formula & space group & theory & remark & result \\
\hline
tetragonal Sr₂Ni₄ZnAs₃ & P4̄m2 & ML-r2SCAN & - & longitudinal acoustic velocity 4.8 km/s \\
monoclinic Pd₂PtSb₄ & C2/m & ML-r2SCAN & - & imaginary dielectric function ε2 (interband only) at 0.5 eV 71 \\
monoclinic SrNdRhPbI₇ & C2/m & ML-DD-r²SCANH & 4f levels left out & minimum direct energy gap less the fundamental gap with the dielectric-dependent hybrid DD-r²SCANH 0.04 eV \\
NaPu2Zr3Pt2N5 & Immm & ML-r2SCAN & - & 450 nm reflectance 34 % \\